Estimated by a model fitted to DFT

When the first-neighbour pair formed by Cd substituting for Hf and P on the Hf sublattice in HfO2 [Pca21] is calculated with ML-HSE06, the binding energy for Cd_Hf(-2) + P_Hf(+1) → Cd_Hf–P_Hf(-1) is 0.81 eV.

We ran ML-predicted HSE06 on the nearest-neighbour configuration of Cu on the Al sublattice and the W_Al substitutional defect in α-Al2O3 and found that its binding energy at E_F = the conduction band's bottom is -1.19 eV.

When Se substituting for Si and substitutional Sb on the Si site side by side in diamond cubic Si [Fd-3m] is calculated with ML-HSE06, the binding energy with pair and constituents neutral is 0.78 eV.

We ran surrogate HSE06 on Nb occupying one Ga site in the first coordination shell of one Ca atom in place of a host Ga atom in β-Ga2O3 and found that its complex binding energy, Ca_Ga(-1) + Nb_Ga(0) → Ca_Ga–Nb_Ga(-1) is 0.12 eV.

We ran ML-HSE06 on C on Zr's site next to Zn on Zr's site in monoclinic ZrO2 [P21/c] and found that its binding energy (positive if they attract) (C_Zr(0) + Zn_Zr(0) → C_Zr–Zn_Zr(0)) is 1.26 eV.

We ran surrogate HSE06 on the 1NN complex of a single Re atom replacing Zn with In occupying one Ga site in InGaZnO4 [P2/m] (an ordered alloy) and found that its pair binding energy (In_Ga(0) + Re_Zn(+1) → In_Ga–Re_Zn(+1)) is 0.06 eV.

When one Al atom in place of a host Ga atom next to a single As vacancy in zinc-blende GaAs [F-43m] is calculated with ML-predicted HSE06, the charge-conserving binding energy for Al_Ga(0) + v_As(-1) → Al_Ga–v_As(-1) is 0.11 eV.

We ran estimated HSE06 on the B_C-Na_i complex in 4H-SiC [P63mc] and found that its binding energy (positive if they attract) (between neutral defects) is 3.39 eV.

We ran ML-estimated HSE06 on Cd on Ga's site next to Zn on Ga's site in wurtzite GaN and found that its pair binding energy (Cd_Ga(0) + Zn_Ga(-1) → Cd_Ga–Zn_Ga(-1)) is 0.26 eV.

We ran estimated HSE06 on selenium on the silicon site paired with selenium replacing a silicon atom in SiGe, ordered as zinc blende (the real alloy is random) and found that its binding energy of the pair in charge state +1 is 0.38 eV.

We ran ML-HSE06 on Nb on the Si site beside Ge on the Si site in hafnon, HfSiO4 and found that its pair binding energy at total charge +1 is 0.02 eV.

When a Cl atom occupying an O site next to a missing Ti atom in anatase TiO2 [I41/amd] is calculated with surrogate HSE06, the binding energy of the -3 complex is 1.45 eV.